Machine-learning estimates, not calculations

- Nb(100) covered by PaIr3(110): ML-r2SCAN+rVV10 work of separation 5.39 J/m²
- Na2O(111) with a Pb(001) overlayer: ML-r2SCAN+rVV10 (remark: this method failed a lab check: a work of adhesion's change between two substrates) work of separation 0.4 J/m²